Estimates, from a fitted model

# ML-estimated volume per atom V₀ [Å^3]; ML-estimated Debye temperature [K]; ML-estimated enthalpy of formation ΔH_f [eV/atom]; ML-estimated T_m [K]; ML-estimated modulus of elasticity [GPa]
CuF$_2$Ga$_{10}$H$_6$I$_4$N$_2$ = 20.1, 198, -0.59, 670, 32.6
Mg$_{2.75}$Co$_{0.25}$Nb$_6$O$_{11}$ = 11.70, 555, -2.69, 2078, 235
Br15Re3Sb = 32.1, 114, -0.51, 546, 16.1
Pr2I2Te = 36.5, 138, -1.66, 1311, 29.3
GaN$_{0.92}$As$_{0.08}$ (P6$_3$mc, hexagonal) = 12.11, 592, -0.65, 2024, 255
Ba$_3$Li$_2$ = 46.3, 125, -0.05, 682, 12.2
As$_3$Ga$_{0.18}$Al$_{0.32}$GeS$_7$ = 24.1, 217, -0.35, 712, 28.8
CsNb$_3$Ti$_2$O$_{12}$ = 14.28, 431, -2.97, 1701, 143